Estimates, from a fitted model

compound | ML-estimated bulk modulus [GPa]
B3Se8 16.9
Al0.05Fe0.95O2H [Pmn21, #31] 141
Mg0.17Mn0.83Cr2O4 198
CeMg1.32Si0.68 [P4/nmm, #129] 52
ScOF3 32.8
Bi0.539Nb2.2Er0.8Te4 [P63/m, #176] 68
W2MgNa2O12H8 37.2
Ti2Li6SF18 36.8